| formula | symmetry | theory | remark | result |
|---|---|---|---|---|
| Rh$_{3}$PtH | Pm$\bar{3}$m, no. 221 | ML-DFT (r2SCAN) | - | bulk elastic modulus 262 GPa |
| a-Ge-Te-Si (33 at.% Te and 25 at.% Si, balance Ge) | - | ML-r2SCAN+rVV10 | a learned potential made the glass | density (d) 4.79 g/cm^3 |